Neural-network predictions:

ML-r²SCAN predicts that the magnesium tin germanide Mg3Sn4Ge4 (Immm, #71) has a resistivity × MFP along the best axis of 13.6 ×10⁻¹⁶ Ω m². ML-r²SCAN gives the calcium gold indium antimonide Ca2Au3In4Sb2 (Cmmm, #65) a resistivity × MFP along the best axis of 15.2 ×10⁻¹⁶ Ω m². ML-r²SCAN predicts that Zr9Zn5Ga9Pd6Rh6 (P-62m, #189) has a resistivity × MFP along the best axis of 15.2 ×10⁻¹⁶ Ω m². ML-r²SCAN predicts that Nb3CS3 (P2_1/m, #11) has a resistivity × MFP along the best axis of 13.0 ×10⁻¹⁶ Ω m². ML-r²SCAN gives intermetallic CaCuGa (Pnma, #62) a resistivity × MFP along the best axis of 14.8 ×10⁻¹⁶ Ω m². ML-r²SCAN gives intermetallic SrPt2Sn2 (P4/nmm, #129) a resistivity × MFP along the best axis of 11.7 ×10⁻¹⁶ Ω m². ML-r²SCAN gives intermetallic Sc6AlCu5 (Cmmm, #65) a resistivity × MFP along the best axis of 12.9 ×10⁻¹⁶ Ω m². ML-r²SCAN gives La8CoNi2Rh (P2/m) a resistivity × MFP along the best axis of 22.2 ×10⁻¹⁶ Ω m². ML-r²SCAN predicts that the scandium gallium nitride Sc6Ga5N (R-3c, #167) has a resistivity × MFP along the best axis of 23.7 ×10⁻¹⁶ Ω m². ML-r²SCAN gives intermetallic TaFeNiRu (Pmmm, #47) a resistivity × MFP along the best axis of 10.3 ×10⁻¹⁶ Ω m². ML-r²SCAN gives Cu2Au3Zn3 (P3m1) a resistivity × MFP along the best axis of 9.4 ×10⁻¹⁶ Ω m². ML-r²SCAN predicts that the scandium hafnium nitride Sc5Hf3N8 (P-6, #174) has a resistivity × MFP along the best axis of 14.4 ×10⁻¹⁶ Ω m². ML-r²SCAN predicts that Sr3Al3Cu2 (Cmcm) has a resistivity × MFP along the best axis of 14.7 ×10⁻¹⁶ Ω m². ML-r²SCAN predicts that intermetallic WNiPd (Cmcm, #63) has a resistivity × MFP along the best axis of 6.01 ×10⁻¹⁶ Ω m². ML-r²SCAN gives intermetallic FeRh5Hf6 (Immm, #71) a resistivity × MFP along the best axis of 10.2 ×10⁻¹⁶ Ω m². ML-r²SCAN predicts that intermetallic Sr3Ca9Ga5Pt (P6_3mc, #186) has a resistivity × MFP along the best axis of 46.1 ×10⁻¹⁶ Ω m².